Approximate values from a learned model.

With ML-r2SCAN+rVV10, we obtain for a (110) slab of Li2TiTeO6 in Pnn2, orthorhombic (from the bulk band edges) an IP of 7.79 eV.
With ML-HSE, we obtain for the (102) surface of Ba2Sc2(B2O5)(BO3)2 in P-1 (from the bulk band edges) an IP of 6.72 eV.
With ML-r2SCAN+rVV10, we obtain for the (11-20) surface of GeTe in R3m (from the bulk band edges) an IP of 4.63 eV.
With ML-HSE, we obtain for a (110) slab of GeCa3S4 in P4/mmm, tetragonal (from the bulk band edges) an IP of 4.29 eV.
With ML-r²SCAN, we obtain for a (001) slab of Mg4B2ON4 in Cmce, orthorhombic (from the bulk band edges) an IP of 5.22 eV.
With ML-HSE, we obtain for the (010) surface of Cs3Rb2O15 in P21/c (from the bulk band edges) an IP of 5.74 eV.
With ML-r2SCAN+rVV10, we obtain for a (100) slab of Zn2Sn2As3P in Pc, monoclinic (from the bulk band edges) an IP of 5.08 eV.
Calculations on a (01-12) slab of ScZnNO in R-3m, rhombohedral (from the bulk band edges) with ML-HSE yield an IP of 4.53 eV.
With ML-HSE, we obtain for the (110) surface of Ag2HgGeS4 in Pmn21 (from the bulk band edges) an IP of 5.97 eV.
With ML-r²SCAN, we obtain for a (20-1) slab of Ca2Mg3Zn3O8 in C2, monoclinic (from the bulk band edges) an IP of 5.00 eV.
Calculations on a (110) slab of silver thioarsenate in Pmn2_1, orthorhombic (from the bulk band edges) with ML-HSE yield an IP of 6.10 eV.
With ML-r2SCAN+U, we obtain for a (010) slab of alpha-MnCl2·4H2O (from the bulk band edges) an IP of 6.27 eV.
Calculations on a (10-11) slab of lanthanum nickel manganite in R-3, rhombohedral (from the bulk band edges) with ML-r2SCAN+U yield an IP of 4.33 eV.
Calculations on a (010) slab of Cs2SrSnO3 in P2_1/m, monoclinic (from the bulk band edges) with ML-r²SCAN yield an IP of 2.81 eV.
Calculations on a (100) slab of CaMnFeO4 in Pnma, orthorhombic (from the bulk band edges) with ML-r2SCAN+U yield an IP of 3.89 eV.
With ML-r²SCAN, we obtain for a (100) slab of Si5O4N4 in Pmc2_1, orthorhombic (from the bulk band edges) an IP of 8.45 eV.
With ML-r2SCAN+rVV10, we obtain for a (010) slab of Bi(NH2SO3)3·H2O in P-1, triclinic (from the bulk band edges) an IP of 7.44 eV.
With ML-HSE, we obtain for a (0001) slab of LiTiSCl3 in P-31m, trigonal (from the bulk band edges) an IP of 7.54 eV.
Calculations on a (40-1) slab of GaSbS in C2/m, monoclinic (from the bulk band edges) with ML-HSE yield an IP of 5.31 eV.
With ML-HSE, we obtain for a (201) slab of Be2PdSe3 in P4_2/mmc, tetragonal (from the bulk band edges) an IP of 6.15 eV.
Calculations on a (0001) slab of Rb2HgSnBr6 in R-3, rhombohedral (from the bulk band edges) with ML-r2SCAN+rVV10 yield an IP of 5.18 eV.
Calculations on the (010) surface of Sr5SeTe4 in C2/m (from the bulk band edges) with ML-HSE yield an IP of 4.84 eV.
Calculations on the (001) surface of BaAcGaS4 in P21/m (from the bulk band edges) with ML-r2SCAN+rVV10 yield an IP of 3.70 eV.
Calculations on the (20-25) surface of NaGdO2 in R-3m (from the bulk band edges) with ML-HSE yield an IP of 5.31 eV.
Calculations on a (-212) slab of C30H18F4 in P-1, triclinic (from the bulk band edges) with ML-HSE yield an IP of 6.08 eV.
With ML-HSE, we obtain for a (100) slab of BaCu3O4 in Pm-3n, cubic (from the bulk band edges) an IP of 3.21 eV.
Calculations on a (010) slab of LaGdIn2O6 in Pca2_1, orthorhombic (from the bulk band edges) with ML-HSE yield an IP of 6.95 eV.
With ML-HSE, we obtain for a (101) slab of ZnThN2 in I-42d, tetragonal (from the bulk band edges) an IP of 4.09 eV.
Calculations on a (10-11) slab of ordered Ga1.25Al1.75O4 in R3m, rhombohedral (from the bulk band edges) with ML-HSE yield an IP of 6.19 eV.
Calculations on a (10-14) slab of KLuMg6S8 in R-3m, rhombohedral (from the bulk band edges) with ML-r2SCAN+rVV10 yield an IP of 5.44 eV.
Calculations on a (021) slab of BaCr2O6 in C2/m, monoclinic (from the bulk band edges) with ML-HSE yield an IP of 7.31 eV.
Calculations on the (011) surface of CsH2PO4 in P21/c (from the bulk band edges) with ML-HSE yield an IP of 7.42 eV.